Estimates from a network trained on simulations for possibly hypothetical materials (not first-principles results).

With ML-r2SCAN meta-GGA, we obtain for the Ti3Cd/a-HfO2 interface (remark: a learned potential made the glass) a unrelaxed work of separation of 2.9 J/m². With ML-r2SCAN meta-GGA, we obtain for the Zn–Rh exchange defect in Zn8Rh4B [Cmmm, #65] (charge: 0) an energy to exchange two nearby atoms of 1.2 eV. Calculations on MgAg2Hg [I-4m2] with ML-r2SCAN meta-GGA yield a resistivity at 300 K of 5 μΩ cm. Calculations on Ba3Sr5Ce3Zr3Tl4O22 [P2_1, #4] with ML-r2SCANh yield an electronic permittivity of 4.6. With ML-r2SCAN meta-GGA, we obtain for Sr6PtAg2 [P-6, #174] a formation energy of -0.3 eV/atom. Calculations on C2/m MnPS3(001) on P-3m1 CaMg2As2(0001) with ML-r2SCAN+rVV10 (remark: this method failed a lab check) yield a work of separation of 0.4 J/m². Calculations on P in an interstitial position in TbZrO3Cl [C2/m, #12] (optimal growth conditions for forming the defect) with ML-r2SCAN with HSE06 band edges (remark: further charges may be stable) yield a formation energy with Fermi level in mid gap of 2.3 eV. Calculations on bilayer MgBi2Te4 with ML-r2SCAN+rVV10 (remark: this method failed a lab check) yield a work of separation of 0.29 J/m².